| compound | space group | theory | long-wavelength birefringence |
|---|---|---|---|
| CaPdF₄ | P2₁/c | ML-r2SCAN shifted to the HSE06 gap | 0.08 |
| KRbYLuAs₈O₂₄ | P1̄ | ML-r2SCAN shifted to the HSE06 gap | 0.022 |
| Cu₆TeH₁₀C₆Br₂ | I4₁ | ML-r2SCAN+rVV10 shifted to the HSE06 gap | 0.05 |
| Rb₂Na₃InI₆ | C2/m | ML-r2SCAN+rVV10 shifted to the HSE06 gap | 0.018 |
| Tl₂ZnTe₂ | C2/c | ML-r2SCAN+rVV10 shifted to the HSE06 gap | 0.24 |
| NbF5 | Cc | ML-r2SCAN+rVV10 shifted to the HSE06 gap | 0.06 |
| YTeBr | P21/c | ML-r2SCAN+rVV10 shifted to the HSE06 gap | 0.19 |
| Na₂Dy₃AgO₆ | Pmma | ML-r2SCAN shifted to the HSE06 gap | 0.05 |
| paulmooreite (Pb₂As₂O₅) | - | ML-r2SCAN shifted to the HSE06 gap | 0.06 |
| Co13O16 | R-3m | ML-r2SCAN+U shifted to the HSE06 gap | 0.04 |
| TlAlBr₄ | P2₁/c | ML-r2SCAN+rVV10 shifted to the HSE06 gap | 0.025 |
| Ba₃B₂N₄ (barium nitridoborate) | Cmce | ML-r2SCAN shifted to the HSE06 gap | 0.09 |